# Approximate values from a learned model for known or invented materials (not first-principles results)

ML-r2SCAN with HSE06's shift predicts that tantalum magnesium oxynitride glass (Mg/(Ta+Mg) = 0.46, N/(N+O) = 0.32) (remark: a learned potential made the glass; this method failed a lab check) has an estimated Tauc gap energy ET of 3.69 eV.

ML-DFT (r2SCAN) gives the (114) surface of Sr2CoH5 (space group I4mm) a valence band maximum below the vacuum level of 2.68 eV.

ML-r2SCAN+rVV10 predicts that Ga3 Mg1 (space group I4̄2d, no. 122) has an enthalpy of formation of -0.01 eV per atom.

ML-r2SCAN and HSE06 gives Al1 Mg2 Nb1 O6 (space group R3, no. 146) an electronic contribution to the dielectric constant of 3.75.

ML-DFT (r2SCAN) predicts that SiRu on amorphous ZrO2 (remark: a learned potential made the glass) has an unrelaxed Wad of 1.59 J/m2.

ML-r2SCAN+U predicts that Zn2NiIrO6 (space group P21/c) has an effective mass of holes of 3.3 m_0.

ML-DFT (PBEsol) predicts that Al1 Cu1 O12 Pt2 Sn2(101̄0) surface (space group P6₃mc, no. 186) has a work function of 6.84 eV.

ML-DFT (r2SCAN) gives Al1 Hf2 Mn2 S8 Tl1 (space group Pnma, no. 62) (at a temperature of 300 K) an isotopically pure lattice thermal conductivity of 0.86 W/m·K.